Within ML-r²SCAN+rVV10, Li4OCl2(111) surface [I4/mmm] is found to have an ionization energy of 5.63 eV. Within ML-r2SCAN, the (210) surface of aluminum gallium nitride (Al3GaN4) [Pmn21] is found to have an ionization energy of 5.88 eV. Within ML-r2SCAN, the (10-1) surface of Sm3VO7 [P21/c] (remark: 4f levels left out) is found to have an ionization energy of 6.14 eV. Within ML-r²SCAN+U+rVV10, the (0001) surface of Mg3H3GeCO6 [P-3] is found to have an ionization energy of 5.35 eV.